Estimated by a model fitted to DFT

formula  theory  remark  work of separation [J/m^2]
Pm-3m ThRh3(100) on I41/amd Mo2N(001)  ML-predicted r2SCAN+rVV10  -  4.57
R-3m RbSmS2(0001) on Fm-3m NaBr(100)  ML-predicted r2SCAN+rVV10  -  0.17
Ir(111)/Ba<sub>3</sub>V<sub>2</sub>O<sub>8</sub>(0001) interface  ML-predicted r2SCAN+rVV10  this method failed a lab check: work of separation  0.57
Nb<sub>2</sub>Se(100)/Hf<sub>5</sub>Al<sub>3</sub>N(10-10) interface  ML-predicted r2SCAN+rVV10  -  2.49
TiTe<sub>2</sub>(0001)/Ni(100) interface  ML-predicted r2SCAN+rVV10  -  1.72
Pm-3m Cu3Au(100) on I-43d Bi4Ge3O12(100)  ML-predicted r2SCAN+rVV10  this method failed a lab check: work of separation  1.36
YRh<sub>2</sub>(100)/Y<sub>3</sub>TaO<sub>7</sub>(010) interface  ML-predicted r2SCAN+rVV10  this method failed a lab check: work of separation  2.38
KCl(110)/PbSe(100) interface  ML-predicted r2SCAN+rVV10  -  0.34
MgB<sub>2</sub>(0001)/YRh<sub>2</sub>(110) interface  ML-predicted r2SCAN+rVV10  -  4.59
Bi<sub>4</sub>Se<sub>3</sub>(0001)/AlP(111)A interface  ML-predicted r2SCAN+rVV10  this method failed a lab check: work of separation  1.21
film of V(110) on Pd-terminated PdCoO<sub>2</sub>(0001) (delafossite structure)  ML-predicted r2SCAN+rVV10  this method has passed no lab check, and failed one on pairs that react  6.56
Pm-3m TmIn3(100) on P63mc BeO(10-10)  ML-predicted r2SCAN+rVV10  this method failed a lab check: work of separation  1.17